Properties predicted by machine learning for materials that may not exist (not simulated directly).

We ran ML-DFT (r2SCAN) on Ta3Co2In3 [C2/m] and found that its volume-normalised absorption cross-section of a small spherical particle in water over 700–1350 nm is 3.89 μm²/μm³.